Machine-learning estimates, not calculations

{"formula": "cubic LuMg (110) on an orthorhombic ZrPtGe (101) substrate", "xc": "estimated r²SCAN+rVV10", "work of separation [J/m²]": 3.12}
{"formula": "cubic LaPd3 (100) on an orthorhombic WTe2 (001) substrate", "xc": "estimated r²SCAN+rVV10", "work of separation [J/m²]": 1.36}
{"formula": "monoclinic HfSe3 (101) on an orthorhombic CdP2 (100) substrate", "xc": "estimated r²SCAN+rVV10", "work of separation [J/m²]": 0.42}
{"formula": "cubic TmIn3 (100) on a monoclinic LuNbO4 (010) substrate", "xc": "estimated r²SCAN+rVV10", "remark": "this method failed a lab check: work of separation", "work of separation [J/m²]": 1.03}
{"formula": "cubic LuPd (111) on a cubic Xe (111) substrate", "xc": "estimated r²SCAN+rVV10", "remark": "this method failed a lab check: work of separation", "work of separation [J/m²]": 0.24}
{"formula": "tetragonal Mn2Au (001) on a hexagonal PtSn (10-11) substrate", "xc": "estimated r²SCAN+rVV10", "work of separation [J/m²]": 3.13}
{"formula": "P63/mmc Sr(10-11) on I-42d CdSiAs2(110)", "xc": "estimated r²SCAN+rVV10", "remark": "this method failed a lab check: work of separation", "work of separation [J/m²]": 1.58}
{"formula": "Imm2 Cu2GeTe3(010) on C2/c Ta6S(10-1)", "xc": "estimated r²SCAN+rVV10", "work of separation [J/m²]": 2.1}
{"formula": "hexagonal Ni3N (11-21) on a tetragonal MoO2 (100) substrate", "xc": "estimated r²SCAN+rVV10", "work of separation [J/m²]": 1.53}
{"formula": "cubic ScRh3 (100) on a rhombohedral RbTbS2 (10-11) substrate", "xc": "estimated r²SCAN+rVV10", "remark": "this method failed a lab check: work of separation", "work of separation [J/m²]": 1.42}
{"formula": "hexagonal LaCu2 (10-10) on a cubic CoSi2 (110) substrate", "xc": "estimated r²SCAN+rVV10", "work of separation [J/m²]": 3.14}
{"formula": "cubic TmIn3 (110) on a cubic CaF2 (110) substrate", "xc": "estimated r²SCAN+rVV10", "remark": "this method failed a lab check: work of separation", "work of separation [J/m²]": 0.78}
{"formula": "Au(001) on MoO3(100) (molybdite structure)", "xc": "estimated r²SCAN+rVV10", "remark": "this method failed a lab check: a work of adhesion's change between two substrates", "work of separation [J/m²]": 0.5}
{"formula": "tetragonal HfSiS (001) on a trigonal BaMg2Bi2 (0001) substrate", "xc": "estimated r²SCAN+rVV10", "remark": "this method failed a lab check: work of separation", "work of separation [J/m²]": 0.41}
{"formula": "cubic Pd3Sn (100) on a cubic Ti3AlC (100) substrate", "xc": "estimated r²SCAN+rVV10", "work of separation [J/m²]": 4.86}
{"formula": "tetragonal Zr3Te (110) on a cubic Na (110) substrate", "xc": "estimated r²SCAN+rVV10", "work of separation [J/m²]": 1.14}
{"formula": "cubic Cu (100) on a monoclinic MnPS3 (001) substrate", "xc": "estimated r²SCAN+rVV10", "remark": "this method failed a lab check: work of separation", "work of separation [J/m²]": 0.77}
{"formula": "C2/c Cu6Sn5(001) on C2/m TaAs2(20-1)", "xc": "estimated r²SCAN+rVV10", "work of separation [J/m²]": 1.74}
{"formula": "cubic YNiSb (100) on a hexagonal BaAgP (10-10) substrate", "xc": "estimated r²SCAN+rVV10", "work of separation [J/m²]": 1.44}
{"formula": "Fm-3m Li2S(110) on Pnma Nd2S3(101)", "xc": "estimated r²SCAN+rVV10", "work of separation [J/m²]": 0.67}
{"formula": "rhombohedral Ti8C5 (0001) on an orthorhombic BaI2 (001) substrate", "xc": "estimated r²SCAN+rVV10", "remark": "this method failed a lab check: work of separation", "work of separation [J/m²]": 1.11}
{"formula": "Cmcm TiSi2(010) on Fm-3m Pd(100)", "xc": "estimated r²SCAN+rVV10", "work of separation [J/m²]": 4.48}
{"formula": "cubic Cu3TaS4 (110) on a monoclinic YTaO4 (001) substrate", "xc": "estimated r²SCAN+rVV10", "work of separation [J/m²]": 0.76}
{"formula": "hexagonal Pd2Si (0001) on a hexagonal MoC (11-20) substrate", "xc": "estimated r²SCAN+rVV10", "work of separation [J/m²]": 3.46}
{"formula": "I4/mcm AgAuF4(100) on Pna21 ZnGeN2(010)", "xc": "estimated r²SCAN+rVV10", "work of separation [J/m²]": 1.31}
{"formula": "cubic LaMg (100) on a rhombohedral Cs2O (10-14) substrate", "xc": "estimated r²SCAN+rVV10", "remark": "this method failed a lab check: work of separation", "work of separation [J/m²]": 1.39}
{"formula": "cubic Cu (111) on a cubic ZrW2 (111) substrate", "xc": "estimated r²SCAN+rVV10", "work of separation [J/m²]": 4.15}
{"formula": "R32 Ni3S2(10-11) on P63/mmc MnAs(10-10)", "xc": "estimated r²SCAN+rVV10", "work of separation [J/m²]": 1.04}
{"formula": "cubic Pt (111) on an orthorhombic SrV2O6 (100) substrate", "xc": "estimated r²SCAN+rVV10", "remark": "this method failed a lab check: work of separation", "work of separation [J/m²]": 0.57}
{"formula": "Pm-3m YPt3(110) on P4mm BaTiO3(100)", "xc": "estimated r²SCAN+rVV10", "remark": "this method failed a lab check: work of separation", "work of separation [J/m²]": 1.95}
{"formula": "cubic MgAg (110) on a cubic SrMg (111) substrate", "xc": "estimated r²SCAN+rVV10", "work of separation [J/m²]": 1.46}
{"formula": "R-3m B6P(10-11) on Pa-3 PtAs2(110)", "xc": "estimated r²SCAN+rVV10", "work of separation [J/m²]": 3.7}